Surrogate-model predictions

ML-predicted r²SCAN+rVV10 predicts that tetragonal Sr4P2O(001) on top of cubic SrF2(111) has a work of separation of 0.51 J/m². ML-predicted r²SCAN+rVV10 gives rock-salt TbAs(100) on top of monoclinic HgCdO2(100) (remark: this method failed a lab check: work of separation) a work of separation of 1.49 J/m². ML-predicted r²SCAN+rVV10 predicts that hexagonal CuS(0001) on top of hexagonal ZnS(10-10) [4H polytype] (remark: this method failed a lab check: work of separation) has a work of separation of 1.12 J/m². ML-predicted r²SCAN+rVV10 gives cubic Ni3Ge(111) on top of tetragonal CuAl2(110) a work of separation of 3.81 J/m². ML-predicted r²SCAN+rVV10 predicts that cubic Ta3Al2C(110) on top of NiAs-type RhTe(10-10) has a work of separation of 3.09 J/m². ML-predicted r²SCAN+rVV10 predicts that cubic NaCl(100) on top of tetragonal ZnGeP2(100) has a work of separation of 0.24 J/m². ML-predicted r²SCAN+rVV10 predicts that cubic SrS(100) on top of hexagonal BeO(10-10) has a work of separation of 1.14 J/m². ML-predicted r²SCAN+rVV10 predicts that rhombohedral Ni3Se2(01-12) on top of perovskite CaSnO3(010) (remark: this method failed a lab check: work of separation) has a work of separation of 0.44 J/m².